Approximate values: calculated results with some random noise added.

With approximate DFT (r2SCAN), the (0/−3) transition level above the valence band for the carbon–fluorine complex (CAl–FO) in alpha-Al2O3 (R-3c, no. 167) (remark: C_Al–F_O(-3) has rearranged away from the named sites; C_Al–F_O can rearrange into a lower defect) is 4.7 eV.
Approximate PBE0 (−1/−2) double acceptor level above the valence band for the oxygen–vacancy complex (ON–VN) in beta-Si3N4 (remark: O_N–v_N(-2) has rearranged away from the named sites): 4.45 eV.
As for the niobium–sulfur complex (NbHf–SO) in monoclinic HfO2 (remark: Nb_Hf–S_O(+7) may not be converged; a level of Nb_Hf–S_O may be missing), the (+7/+5) transition level above the valence band with approximate DFT (r2SCAN) comes out at 0.09 eV.
For a system consisting of the magnesium–vacancy complex (MgB–VB) in c-BN (remark: Mg_B–v_B(+1) can rearrange into a lower defect; the host may rearrange around Mg_B–v_B(+1); Mg_B–v_B(0) can rearrange into a lower defect; Mg_B–v_B can rearrange into a lower defect), the approximate hybrid DFT (HSE06) (+1/0) donor level above the valence band is about 0.47 eV.
With the approximate hybrid DFT (HSE06) functional, the (0/−1) acceptor level above the valence band for the platinum–tellurium complex (PtSi–TeSi) in Si (remark: at or just beyond a band edge in HSE06) works out to about 1.29 eV.
When the nitrogen–zinc complex (NO–ZnGa) in beta-Ga2O3 (C2/m, no. 12) (remark: N_O–Zn_Ga(+6) is lower with its parts further apart; N_O–Zn_Ga(+6) may not be converged; the host may rearrange around N_O–Zn_Ga(+4)) is treated with approximate PBE0, the (+6/+4) transition level above the valence band is about 0.87 eV.
At the approximate DFT (r2SCAN) level, the (+4/+3) transition level above the valence band for the sulfur–vacancy complex (SC–VC) in 4H-SiC (remark: S_C–v_C(+4) may not be converged) is about 0.2 eV.
When the magnesium–nitrogen complex (MgAl–NO) in theta-Al2O3 is treated with approximate hybrid DFT (HSE06), the (+2/+1) double donor level above the valence band is about 0.62 eV.
In approximate DFT (r2SCAN), the (−1/−2) double acceptor level above the valence band associated with the vacancy–hydrogen complex (Vac_Al–H_i) in AlN is 1.56 eV.
Based on approximate DFT (r2SCAN), the (+1/0) donor level above the valence band for the boron–nitrogen complex (BC–NC) in zinc-blende SiC is estimated at 0.2 eV.
